Estimated by a model fitted to DFT

1. Pm-3m SrMg(110) on Pbcn FeAl3Si2(001): estimated r²SCAN+rVV10 work of separation 2.13 J/m²
2. ZnSe(100)/InP(100) interface: estimated r²SCAN+rVV10 work of separation 1.97 J/m²
3. Mo(110)/TlCl(100) interface: estimated r²SCAN+rVV10 (remark: this method failed a lab check: work of separation) work of separation 0.61 J/m²
4. BiNbO4(110)/Te3SeO8(001) interface: estimated r²SCAN+rVV10 work of separation 0.5 J/m²
5. Ni3N(0001)/Ga(001) interface: estimated r²SCAN+rVV10 work of separation 3.55 J/m²
6. body-centered cubic W(110)/GaSb(100) interface: estimated r²SCAN+rVV10 (remark: this method failed a lab check: work of separation) work of separation 2.73 J/m²
7. LaMg2(111)/PtSe2(0001) interface: estimated r²SCAN+rVV10 work of separation 2.08 J/m²
8. Y2C(0001)/RuO2(100) interface: estimated r²SCAN+rVV10 work of separation 5.08 J/m²